Estimated by a model fitted to DFT

compound	functional	remark	result
rock-salt LiF(100) covered by cubic ZnFe₂O₄(100)	ML-r2SCAN+rVV10	-	work per unit area to separate the interface into two free surfaces 0.39 J/m²
hexagonal FeSn(10-10) covered by cubic MgAg(111)	ML-r2SCAN+rVV10	-	work per unit area to separate the interface into two free surfaces 1.9 J/m²
P-3m1 ZrTe2(0001) on P6222 TaGe2(10-11)	ML-r2SCAN+rVV10	-	work per unit area to separate the interface into two free surfaces 0.64 J/m²
InSe(0001) [P6₃/mmc] covered by tetragonal BaS₃(101)	ML-r2SCAN+rVV10	-	work per unit area to separate the interface into two free surfaces 0.28 J/m²
P6/mmm AlB2(0001) on Pm-3m CoGa(111)	ML-r2SCAN+rVV10	-	work per unit area to separate the interface into two free surfaces 4.06 J/m²
cubic CuCl(110) covered by B2 VTc(111)	ML-r2SCAN+rVV10	this method failed a lab check: work of separation	work per unit area to separate the interface into two free surfaces 2.35 J/m²
hexagonal MoSe₂(0001) covered by trigonal Ta₂C(0001)	ML-r2SCAN+rVV10	this method failed a lab check: work of separation	work per unit area to separate the interface into two free surfaces 1.5 J/m²
hexagonal Ti₅Si₃(10-11) covered by hexagonal Zn(0001)	ML-r2SCAN+rVV10	-	work per unit area to separate the interface into two free surfaces 2.78 J/m²
Co(0001) on B-ended ReB2(0001) (rhenium diboride structure)	ML-r2SCAN+rVV10	this method has passed no lab check, and failed one on pairs that react	reversible work per unit area to separate the interface into two free surfaces 4.12 J/m²
cubic ScPt₃(111) covered by cubic NiMnSb(111)	ML-r2SCAN+rVV10	-	work per unit area to separate the interface into two free surfaces 3.44 J/m²
I-4 Ti3Ge(101) on C2/c Pd5B2(100)	ML-r2SCAN+rVV10	-	work per unit area to separate the interface into two free surfaces 3.89 J/m²
Cu3Au-type PaIr₃(100) covered by cubic ScPd₃(100)	ML-r2SCAN+rVV10	-	work per unit area to separate the interface into two free surfaces 5.55 J/m²
hexagonal CaP(10-10) covered by hexagonal NbAu₂(11-20)	ML-r2SCAN+rVV10	this method failed a lab check: work of separation	work per unit area to separate the interface into two free surfaces 2.27 J/m²
Ag(001)–spinel-type ZnAl₂O₄(001) interface	ML-r2SCAN+rVV10	this method failed a lab check: a work of adhesion's change between two substrates	reversible work per unit area to separate the interface into two free surfaces 0.81 J/m²
Ti(0001)–rock salt-type BaO(110) interface	ML-r2SCAN+rVV10	this method failed a lab check: a work of adhesion's change between two substrates	reversible work per unit area to separate the interface into two free surfaces 2.11 J/m²
P-43m Cu3NbS4(110) on Cc Ga2Se3(010)	ML-r2SCAN+rVV10	-	work per unit area to separate the interface into two free surfaces 0.75 J/m²